## hexagonal Sc2CoAs2 (space group P63/mmc, #194)
ML-r2SCAN, from the Fermi surface results
mean intraband plasma frequency: 2.0 eV

## orthorhombic Ho5Bi3 (space group Pnma, #62), (210) face
ML-r2SCAN+rVV10 results
workfunction: 3.5 eV